Approximate values: calculated results with some random noise added.

With exchange and correlation described by approximate HSE06+SOC, the segregation energy from the bulk for Se_Si at the a-Ti0.33(Si,Ge)0.67/Si0.5Ge0.5 contact (sample 4, plane 3, site 2, neighbours: 1 Ge, 3 Si) is -0.98 eV.
The segregation energy from the bulk that approximate r2SCAN (Ansatz, unrelaxed) assigns to sample 3 of the Si/amorphous Ti0.50Si0.50 junction with Si replaced by Sn at site 4 of the film (neighbour shell of 7 Ti and 3 Si) is 1.45 eV.
The table lists the approximate r2SCAN (VASP, relaxed) segregation energy from the bulk for Ga_Si at the a-Ni0.50(Si,Ge)0.50/Si0.5Ge0.5 contact (sample 1, plane 4, site 2, neighbours: 2 Ge, 2 Si) as -0.42 eV.
Using approximate HSE06+SOC, we find that the segregation energy from the bulk for the boron dopant replacing silicon at site 2 of atomic plane 4 (coordinated by 4 Si) at the interface between silicon and amorphous Ti0.50Si0.50, sample 26 is -1.01 eV.
The approximate r2SCAN (VASP, unrelaxed) functional places the segregation energy from the bulk for Se_Si in the film at the a-Ti0.50Si0.50/Si interface (wide sample 1, site 1, coordination: 4 Ti, 3 Si) at -1.49 eV.
Checked the approximate r2SCAN (Ansatz, unrelaxed, k points: 4) segregation energy from the bulk for the arsenic dopant replacing silicon at site 4 of atomic plane 3 (coordinated by 4 Si) at the interface between silicon and amorphous Ti0.50Si0.50, sample 26 and got about -0.28 eV.
For the segregation energy from the bulk of In substituting for Si in atomic layer 1 of the interface between amorphous Ti0.50Si0.50 and Si (site 1, coordinated by 3 Ti and 3 Si, sample 11), approximate HSE06+SOC yields about -1.83 eV.
Note on the sulfur dopant replacing silicon at site 4 of atomic plane 2 (coordinated by 4 Si) at the interface between silicon and amorphous Ti0.33Si0.67, sample 4: segregation energy from the bulk with approximate r2SCAN (VASP, relaxed) is about -1.35 eV.
Based on approximate r2SCAN (VASP, unrelaxed, k points: 4), the segregation energy from the bulk for B_Si at the a-Ti0.62(Si,Ge)0.38/Si0.5Ge0.5 contact (sample 1, plane 3, site 2, neighbours: 2 Ge, 2 Si) is estimated at -0.25 eV.
Turning to P substituting for Si in plane 5 (site 8, 4 Si neighbors) at the a-Ti0.50Si0.50/Si interface, wide sample 1, the approximate HSE06+SOC (Ansatz) segregation energy from the bulk amounts to about -0.38 eV.
Here the segregation energy from the bulk for Al for Si in plane 2 (site 2, with 2 Ge and 2 Si as neighbours) at a contact of amorphous Ti0.50(Si,Ge)0.50 on Si0.5Ge0.5, sample 3 is given by approximate r2SCAN (Ansatz, unrelaxed) as about -0.37 eV.
Applied to B for Ge in plane 2 (site 3, with 1 Ge and 3 Si as neighbours) at a contact of amorphous Ti0.33(Si,Ge)0.67 on Si0.5Ge0.5, sample 1, approximate r2SCAN (Ansatz, unrelaxed) gives the segregation energy from the bulk as about -0.5 eV.
Approximate HSE06+SOC segregation energy from the bulk for B substituting for Si in atomic layer 1 of the interface between amorphous Ti0.50Si0.50 and Si (site 1, coordinated by 1 Ti and 4 Si, sample 4): about -0.81 eV.
For a system consisting of interstitial C in the amorphous film of an a-Ti0.50Si0.50/Si contact (site 3, 3 Ti and 3 Si neighbors, sample 17), the approximate r2SCAN (VASP, relaxed) segregation energy from the bulk is about -0.7 eV.
